Estimates from a network trained on simulations for real and hypothetical materials (not simulated directly)

| Compound | Symmetry | Case | Functional | Lattice thermal conductivity κ$_L$ [W/m-K] |
|---|---|---|---|---|
| Ag$_2$GeTeO$_6$ | R3, rhombohedral | T = 300 K | ML-DFT (r2SCAN) | 2.38 |
| double perovskite La$_2$CoTiO$_6$ | - | T = 300 K | ML-r2SCAN+U | 4.0 |